glassy As₀.₆₂Si₀.₃₈
functional: an ML model of a learned potential
mass density (ρ): 3.96 g/cm³

TaNiMnPt in Pmmm, orthorhombic
functional: ML-DFT-r2SCAN
bulk elastic modulus: 214 GPa

film of lutetium monosilicide on β-Ga₂O₃(100)
functional: ML-DFT-r2SCAN
interface energy: -4.46 J m⁻²

YbMnF₅ in C2/c, monoclinic
functional: ML-r2SCAN+U
bulk elastic modulus: 90 GPa

glassy Ge₀.₇Ti₀.₁₆Hf₀.₁₄Ox
functional: ML-DFT-r2SCAN
remark: a learned potential made the glass
εs: 8.7

ThCdN2 in P3m1, (01-11) surface
functional: ML-DFT-r2SCAN
surface energy σ: 1.03 J m⁻²

interface of Sr₀.₅Ca₀.₅HfO₃ with Na₀.₅Ag₀.₅TaO₃ (substrate: La₀.₅Y₀.₅ScO₃(001))
functional: an ML model of a dielectric-dependent hybrid+SOC
remark: this method failed a lab check
valence-band offset (first layer minus the second layer): -0.88 eV

amorphous Zr54Co46 oxide
functional: ML-r2SCAN+rVV10
remark: a learned potential made the glass
E: 125 GPa

Ti₃V₃InS₉ in P2/c, monoclinic
functional: ML-DFT-r2SCAN
ρ(300 K): 204 μΩ cm

silicon monoselenide (SiSe) in Cmcm, orthorhombic
functional: ML-vdW-DF-cx
ΔHf: -0.22 eV/atom

Ca₅NiO₆(111) surface in C2/m, monoclinic, from the bulk band edges
functional: ML-DFT-r2SCAN
ionization energy: 4.16 eV

Bi₂Ge₃O₉ in P6₃/m, hexagonal, Zr dopant on a Bi site (ZrBi)
functional: ML-DD-RSH-CAM
remark: further charges may be stable
(0/+1) level relative to the valence band maximum: 4.48 eV

magnesium(0001)/germanium difluoride (101) interface
functional: ML-r2SCAN+rVV10
remark: this method failed a lab check
work of separation: 0.75 J m⁻²

Sc₄PNS₂ in P2/m, monoclinic
functional: ML-DFT-r2SCAN
bulk elastic modulus: 120 GPa

Ti₄CuSi(211) surface in P4/mcc, tetragonal
functional: ML-DFT-r2SCAN
WF: 4.02 eV

Os₄GaAl₆Ge in P2, monoclinic
functional: ML-DFT-r2SCAN
r2SCAN-calculated ε_inf: 19.3

Ba2SrTc2N6 in C2/m
functional: ML-DFT-r2SCAN
bulk elastic modulus: 68 GPa

SrCu₃Ga₄O₁₂ in Im3̄, cubic
functional: ML-DFT-r2SCAN
plasma energy: 1.11 eV

glassy Si₀.₆₄Sc₀.₂₆Al₀.₀₅Ta₀.₀₅O₁.₈₇
functional: ML-DFT-r2SCAN
remark: a learned potential made the glass
predicted band gap (tail states included): 4.26 eV

hexagonal gallium nitride (112̄0) covered by ditungsten boride (101)
functional: ML-r2SCAN+rVV10 with HSE06 band edges
remark: this method failed a lab check
Schottky barrier to the conduction band: 0.85 eV

interface of In₀.₉₃₇₅Al₀.₀₆₂₅As₀.₃₁₂₅P₀.₆₈₇₅ with In₀.₂₅Ga₀.₇₅As (substrate: In₀.₁₈₇₅Al₀.₈₁₂₅As(001))
functional: ML-HSE06+SOC
remark: this method failed a lab check
valence-band offset (first layer minus the second layer): -0.20 eV

palladium(111)/lanthanum gallate (100) (orthorhombic perovskite structure) stack
functional: ML-r2SCAN+rVV10 with HSE06 band edges
Schottky barrier to the conduction band: 2.61 eV

monolayer GaSe on Ta2Se
functional: ML-r2SCAN+rVV10
work per unit area to rigidly separate the interface: 0.28 J m⁻²

Sr₁₂MgZn₆Ga₇Sn in P2/m, monoclinic
functional: ML-DFT-r2SCAN
plasma energy: 2.26 eV